SrCaAc2Ag2Se6 (Imm2), at T = 300 K by ML-r2SCAN+rVV10 → percentage of lattice thermal conductivity from wave-like tunnelling 19.5
H12C13SeNO5 (P-1), at T = 300 K by ML-r2SCAN+rVV10 → percentage of lattice thermal conductivity from wave-like tunnelling 22.6
Sr8Mg3NiO12 (P3m1), at 300 K by ML-r2SCAN+U → percentage of lattice thermal conductivity from wave-like tunnelling 21.1
NdTa3Cu2Sb6O22 (R-3m), at T = 300 K by ML-r²SCAN → percentage of lattice thermal conductivity from wave-like tunnelling 42.9
CaAu2SiSe4 (I222), at 300 K by ML-r2SCAN+rVV10 → percentage of lattice thermal conductivity from wave-like tunnelling 14.6
SrCa2BiN (P4/mmm), at T = 300 K by ML-r2SCAN+rVV10 → percentage of lattice thermal conductivity from wave-like tunnelling 3.3
SrLiP (Pnma), at T = 300 K by ML-r²SCAN → percentage of lattice thermal conductivity from wave-like tunnelling 4.9
CsAlTe (C2/m), at 300 K by ML-r2SCAN+rVV10 → percentage of lattice thermal conductivity from wave-like tunnelling 5.4
CaSb2Te4 (R-3m), at 300 K by ML-r2SCAN+rVV10 → percentage of lattice thermal conductivity from wave-like tunnelling 7.0
Fr2GeF6 (P-3m1), at T = 300 K by ML-r²SCAN → percentage of lattice thermal conductivity from wave-like tunnelling 13.0
CoTe6O13 (R-3), at T = 300 K by ML-r2SCAN+U → percentage of lattice thermal conductivity from wave-like tunnelling 29.5
Gd2CoO5 (Pnma), at T = 300 K by ML-r²SCAN → percentage of lattice thermal conductivity from wave-like tunnelling 6.1
Ca2Al2Si4O13 (Amm2), at T = 300 K by ML-r²SCAN → percentage of lattice thermal conductivity from wave-like tunnelling 32.0
K2Th2Ag2Br9Cl3 (P-1), at 300 K by ML-r2SCAN+rVV10 → percentage of lattice thermal conductivity from wave-like tunnelling 43.2
Rb2GeF6 (P-3m1), at T = 300 K by ML-r²SCAN → percentage of lattice thermal conductivity from wave-like tunnelling 14.9
Cs2K14Te3S21 (Ama2), at T = 300 K by ML-r2SCAN+rVV10 → percentage of lattice thermal conductivity from wave-like tunnelling 37.6
La2Bi4O9 (P-1), at T = 300 K by ML-r²SCAN → percentage of lattice thermal conductivity from wave-like tunnelling 45.1
BaPbF4 (I4/mcm), at 300 K by ML-r²SCAN → percentage of lattice thermal conductivity from wave-like tunnelling 24.1
ZnSrTeSe (R3m), at T = 300 K by ML-r2SCAN+rVV10 → percentage of lattice thermal conductivity from wave-like tunnelling 2.6
Sr2ZnN2 (P21), at T = 300 K by ML-r²SCAN → percentage of lattice thermal conductivity from wave-like tunnelling 5.0
LiWSbO6 (P-31c), at T = 300 K by ML-r²SCAN → percentage of lattice thermal conductivity from wave-like tunnelling 11.9
Tm2TeSe2 (Immm), at 300 K by ML-r2SCAN+rVV10 → percentage of lattice thermal conductivity from wave-like tunnelling 1.6
AlF3 (R-3c), at T = 300 K by ML-r²SCAN → percentage of lattice thermal conductivity from wave-like tunnelling 3.1
Nd2CaO4 (Pmn21), at 300 K by ML-r²SCAN → percentage of lattice thermal conductivity from wave-like tunnelling 24.1
Ti2NbFe3Sb3O18 (Fdd2), at T = 300 K by ML-r2SCAN+U → percentage of lattice thermal conductivity from wave-like tunnelling 10.5
BaSrV2O7 (Pnma), at T = 300 K by ML-r²SCAN → percentage of lattice thermal conductivity from wave-like tunnelling 47.9
Li2USeS2 (C2/m), at 300 K by ML-r2SCAN+rVV10 → percentage of lattice thermal conductivity from wave-like tunnelling 8.4
Hf3GeO8 (P-1), at 300 K by ML-r²SCAN → percentage of lattice thermal conductivity from wave-like tunnelling 10.4
Cs2LiGe3Sb (P213), at T = 300 K by ML-r²SCAN → percentage of lattice thermal conductivity from wave-like tunnelling 25.5
AgNiScF6 (P-31c), at T = 300 K by ML-r²SCAN → percentage of lattice thermal conductivity from wave-like tunnelling 22.3
AgLaPdO4 (P4/mcc), at T = 300 K by ML-r2SCAN+U → percentage of lattice thermal conductivity from wave-like tunnelling 10.4
NaAgBiCl5 (P4/m), at 300 K by ML-r2SCAN+rVV10 → percentage of lattice thermal conductivity from wave-like tunnelling 39.6